Approximate values from a learned model for possibly hypothetical materials:

crystal & space group & functional & result \\
\hline
cubic Na$_3$Al$_3$W$_2$O$_{12}$ & Ia$\bar{3}$d, no. 230 & ML-HSE06, on the structure from r2SCAN & electronic contribution to the relative permittivity at the HSE06 level 3.35 \\
KNaErTaO5 & P4/nmm & ML-DFT-HSE06 & clamped-ion dielectric permittivity ε(∞) 3.07 \\
spinel CdRh$_2$O$_4$ & - & ML-DFT-HSE06 & clamped-ion dielectric permittivity ε(∞) 5.91 \\
tetragonal Sc$_2$Al$_9$InN$_{12}$ & I4/m, no. 87 & ML-DFT-HSE06 & clamped-ion dielectric permittivity ε(∞) 4.82 \\